Output of a DFT surrogate for possibly hypothetical materials (not simulated directly).

Compound; Theory; Remark; Mean bond length [Å]
a-Zn0.69Ga0.25Sn0.06Ox; ML-r2SCAN+rVV10; a learned potential made the glass; 1.964
amorphous Hf27P55Si18; ML-r²SCAN; a learned potential made the glass; 2.562
amorphous hafnium tantalum silicon oxynitride (Hf0.76Ta0.18Si0.06O1.572N0.345); ML-r2SCAN+rVV10; a learned potential made the glass; 2.081
a-TiZrOx (Ti:Zr = 66:34); ML-r2SCAN+rVV10; a learned potential made the glass; 2.017
amorphous B77Hf23 oxynitride with 55% N; ML-r2SCAN+rVV10; a learned potential made the glass; 1.710
a-Ta0.59Hf0.25Pb0.16Ox; ML-r2SCAN+rVV10; a learned potential made the glass; 2.100
amorphous Sb8Te92; ML-r2SCAN+rVV10; a learned potential made the glass; 2.877
amorphous C46B38N16 at 3.289 g/cm³; ML-r2SCAN+rVV10; a learned potential made the glass; 1.562
amorphous silicon magnesium oxynitride (Si0.72Mg0.28O0.807N0.609); ML-r2SCAN+rVV10; a learned potential made the glass; 1.811
amorphous Si74H19C7 at 2.381 g/cm³; ML-r2SCAN+rVV10; a learned potential made the glass; 2.282
amorphous silicon lanthanum oxynitride (Si0.77La0.23O1.442N0.295); ML-r2SCAN+rVV10; a learned potential made the glass; 1.952
amorphous W72Mo21B7; ML-r²SCAN; a learned potential made the glass; 2.844
amorphous Te59Ge23Hf13W5 oxide; ML-r2SCAN+rVV10; a learned potential made the glass; 1.937
amorphous Nb38La24In20Sn18 oxide; ML-r2SCAN+rVV10; a learned potential made the glass; 2.186
a-Ga0.47In0.42W0.11Ox; ML-r2SCAN+rVV10; a learned potential made the glass; 2.005
a-Se0.67As0.17Sb0.16; ML-r2SCAN+rVV10; a learned potential made the glass; 2.514
amorphous silicon-carbon-nitrogen (72 at.% Si, 9 at.% C and 19 at.% N, 2.216 g/cc); ML-r2SCAN+rVV10; a learned potential made the glass; 2.122
amorphous Ti75N19Al6; ML-r²SCAN; a learned potential made the glass; 2.739
a-Ta0.73Pb0.15Ti0.08Ge0.04Ox; ML-r2SCAN+rVV10; a learned potential made the glass; 2.051
amorphous silicon boron aluminum oxynitride (Si0.81B0.12Al0.07O0.655N0.833); ML-r2SCAN+rVV10; a learned potential made the glass; 1.677
amorphous zinc indium tin oxide (In/(Zn+In+Sn) = 0.23, Sn/(Zn+In+Sn) = 0.07); ML-r2SCAN+rVV10; a learned potential made the glass; 2.041
amorphous Si38Hf28Ti15Zr19; ML-r²SCAN; a learned potential made the glass; 2.938
amorphous Hf81Mo19 oxide; ML-r2SCAN+rVV10; a learned potential made the glass; 2.076
a-Te0.54Si0.38As0.08; ML-r2SCAN+rVV10; a learned potential made the glass; 2.506